* MgAl2Se3S in P1: ML-DFT-HSE06 optical dielectric constant 4.7
* Br16CaCs6SnTl6 (110) surface in #2: ML-r2SCAN+rVV10 surface energy 0.2 J/m²